Surrogate-model predictions

[ML-predicted r2SCAN+rVV10] Fm-3m LiI(100) on R-3m KSmS2(10-14): interface separation energy = 0.57 J/m2
[ML-predicted r2SCAN+rVV10] cubic Laves phase ZrW2 (100) on a tetragonal tin monoxide (001) substrate (remark: this method failed a lab check: work of separation): interface separation energy = 1.71 J/m2
[ML-predicted r2SCAN+rVV10] Pn-3m SiC2N4(110) on F-43m BeTe(110): interface separation energy = 0.5 J/m2
[ML-predicted r2SCAN+rVV10] cubic cadmium sulfide (110) on a monoclinic hafnium triselenide (10-1) substrate: interface separation energy = 0.38 J/m2
[ML-predicted r2SCAN+rVV10] P-4m2 InGaAs2(100) [zincblende (110)] on Pnma PrScO3(001): interface separation energy = 1.3 J/m2
[ML-predicted r2SCAN+rVV10] cubic germanium telluride (100) on a brownmillerite barium indate (100) substrate: interface separation energy = 1.57 J/m2
[ML-predicted r2SCAN+rVV10] cubic calcium (110) on a tetragonal FeNi (001) substrate: interface separation energy = 2.23 J/m2
[ML-predicted r2SCAN+rVV10] P4/mbm YB4(001) on I4/m Nb4N5(001): interface separation energy = 2.76 J/m2